Approximate values from a learned model for real and hypothetical materials (not first-principles results)

ML-r2SCAN run on Ir6SnSc5 (space group Immm, no. 71) finished: formation energy = -0.98 eV atom⁻¹
ML-r2SCAN run on MgIn4Sn3 (space group Immm) finished: formation energy = 0.06 eV atom⁻¹